Estimates for ideal, clean interfaces

Formula	Functional	Remark	Work of separation W_sep [J/m2]
I4/mmm Mn2Au(001) on Fd-3m YPt2(100)	ML-estimated r2SCAN+rVV10	-	3.4
antiperovskite Ti3InN(110)/L21 Co2FeAl(110) interface	ML-estimated r2SCAN+rVV10	-	4.6
P63/mmc NiAs(10-10) on Fd-3m LuRh2(111)	ML-estimated r2SCAN+rVV10	-	2.9
TiSi2(111) (Fddd)/cubic ScPt3(110) interface	ML-estimated r2SCAN+rVV10	-	4.4
In(101) on top of wurtzite-structured GaN(11−20)	ML-estimated r2SCAN+rVV10	this method failed its lab check	1.2
Nb(110) on top of antifluorite-structured Li2O(110)	ML-estimated r2SCAN+rVV10	this method failed a lab check: a work of adhesion's change between two substrates	1.7
γ′-Cu3Al(100)/rhombohedral Ni3C(01-12) interface	ML-estimated r2SCAN+rVV10	-	4
tetragonal Cr5B3(101)/tetragonal CuGaS2(101) interface	ML-estimated r2SCAN+rVV10	this method failed a lab check: work of separation	3
P63/mmc Ti2AlC(0001) on R-3m TlErS2(0001)	ML-estimated r2SCAN+rVV10	this method failed a lab check: work of separation	1.4
P-3m1 NiTe2(0001) on I4/mmm Pa(101)	ML-estimated r2SCAN+rVV10	-	2.4
rhombohedral Bi2Te2Se(0001)/hexagonal BaAgP(0001) interface	ML-estimated r2SCAN+rVV10	-	0.7
P63/mmc Re(0001) on P213 RuSi(100)	ML-estimated r2SCAN+rVV10	this method failed a lab check: work of separation	4.7